Machine-learning estimates, not calculations

Crystal & Symmetry & Case & Method & Remark & Result \\
\hline
wurtzite AlN & P63mc & complex of a magnesium atom occupying an aluminum site and interstitial chlorine & estimated HSE06 & shallow levels aren't counted & depth of the +1/0 level below the CBM 5.27 eV \\
θ-Al2O3 & - & nearest-neighbour configuration of Cl substituting for O and one La atom in place of a host Al atom & ML-HSE06 & - & defect-pair binding energy for Cl_O(-1) + La_Al(0) → Cl_O–La_Al(-1) 0.84 eV \\
zinc-blende GaP & - & Se_P-Sn_Ga pair & ML-estimated HSE06 & shallow levels aren't counted & ε(+2/0) referenced to the valence band edge 1.92 eV \\
β-Si3N4 & - & single Se atom replacing N in the first coordination shell of a single Li atom replacing Si & ML-predicted HSE06 & shallow levels aren't counted & CBM-referenced depth of ε(+1/0) 5.17 eV \\
diamond & - & N atom occupying a C site paired with a Mn_i interstitial & surrogate HSE06 & - & binding energy (attraction positive) for N_C(+1) + Mn_i(+1) → N_C–Mn_i(+2) 0.56 eV \\
diamond-cubic Ge & Fd-3m & Te_Ge substitution paired with a missing Ge atom & ML-predicted HSE06 & shallow levels aren't counted & charge transition level (+1/0) below the conduction band minimum 0.73 eV \\
SiGe, ordered as zinc blende (the real alloy is random) & - & complex of the Al_Si substitutional defect and a vacancy left by a missing Si atom at nearest-neighbour separation & estimated HSE06 & - & binding energy (positive if they attract) (Al_Si(-1) + v_Si(-1) → Al_Si–v_Si(-2)) -0.14 eV \\
ZnSe & F-43m & Si on Zn moving with a neighbouring V_Zn in charge state 0, zinc-blende & ML-HSE06 & - & rate-limiting migration barrier 1.97 eV \\